## C7 N2 O2 Se1 Sr4 (space group P2_1, #4)
ML-r2SCAN+rVV10 results
hole mass: 3.3 m_e

## Na3MgF7 (space group C2/m)
ML-r2SCAN meta-GGA results
hole mass: 10.1 m_e

## F4 Fr2 Pd1 (space group P4/mmm, #123)
ML-r2SCAN+rVV10 results
hole mass: 6.3 m_e

## C3 Nb1 O9 Rb1 (space group P-6c2, #188)
ML-r2SCAN meta-GGA results
hole mass: 6.1 m_e

## Se6H12O2 (space group P-1)
ML-r2SCAN+rVV10 results
hole mass: 1.63 m_e

## Mn1 Rb2 S6 Sc2 (space group C2/m, #12)
ML-r2SCAN meta-GGA results
hole mass: 0.95 m_e

## C2 N10 Sr11 (space group P1, #1)
ML-r2SCAN meta-GGA results
hole mass: 6.4 m_e

## Ir1 Nb1 Se4 (space group Cm, #8)
ML-r2SCAN+rVV10 results
hole mass: 1.12 m_e

## Cs1 Ge1 K1 S1 Se2 (space group C2/m, #12)
ML-r2SCAN+rVV10 results
hole mass: 2.09 m_e

## K9GaRe3N3F18 (space group P-3m1)
ML-r2SCAN+rVV10 results
hole mass: 21.6 m_e

## Al1 Ba2 Ge3 In1 Se12 (space group Cmc2_1, #36)
ML-r2SCAN+rVV10 results
hole mass: 2.25 m_e

## Ba1 F8 Ga2 (space group P2_1/c, #14)
ML-r2SCAN+rVV10 results
hole mass: 18.3 m_e